Formula & Method & Remark & Barrier height Φ$_{Bn}$ [eV] \\
\hline
hexagonal NbN(10$\bar{1}$1) on orthorhombic TlI(001) & ML-r2SCAN+rVV10 with HSE06 band edges & this method failed a lab check & 0.4 \\
orthorhombic MoP$_2$(010) on AlBO$_3$(10$\bar{1}$4) [R$\bar{3}$c] & ML-r2SCAN+rVV10 with HSE06 band edges & this method failed a lab check & 3.3 \\
cubic Pd$_{13}$Te$_3$(110) on orthorhombic Ba$_3$P$_4$(100) & ML-r2SCAN+rVV10 with HSE06 band edges & this method failed a lab check & 0.4 \\
I4/mmm Hf3Te2(001) on I-42m Cu2ZnGeS4(110) & ML-r2SCAN+rVV10 with HSE06 band edges & this method failed a lab check & 0.4 \\
hexagonal Ti(10$\bar{1}$0) on trirutile MgSb$_2$O$_6$(100) & ML-r2SCAN+rVV10 with HSE06 band edges & this method failed a lab check & -0.4 \\
cubic Ir(111) on trigonal BaMg$_2$Sb$_2$(10$\bar{1}$1), coincidence cell 2 & ML-r2SCAN+rVV10 with HSE06 band edges & this method failed a lab check & 0.3 \\
fcc Co(110) on cubic InSb(111)A & ML-r2SCAN+rVV10 with HSE06 band edges & this method failed a lab check & 0.0 \\
tetragonal TiAl$_3$(112) on orthorhombic RuGa$_2$(010) & ML-r2SCAN+rVV10 with HSE06 band edges & this method failed a lab check & 0.7 \\
TaN(10$\bar{1}$0) [P$\bar{6}$2m] on orthorhombic Bi$_2$TeO$_6$(010) & ML-r2SCAN+rVV10 with HSE06 band edges & this method failed a lab check & 0.2 \\
MAX-phase Ti$_2$AlN(10$\bar{1}$0) on cubic CaSe(100) & ML-r2SCAN+rVV10 with HSE06 band edges & this method failed a lab check & 0.6 \\
hexagonal NbSi$_2$(10$\bar{1}$0) on hexagonal GaN(10$\bar{1}$0) & ML-r2SCAN+rVV10 with HSE06 band edges & this method failed a lab check & 0.9 \\
cubic Mo$_3$Ga(110) on cubic Si(100) & ML-r2SCAN+rVV10 with HSE06 band edges & this method failed a lab check & 0.5 \\